Surrogate-model predictions

{"compound": "h-BN", "system": "nearest-neighbor pair of a Re atom occupying a B site and F replacing a N atom", "method": "ML-estimated HSE06", "remark": "shallow levels aren't counted", "ε(0/-1) referenced to the valence band edge [eV]": 4.36}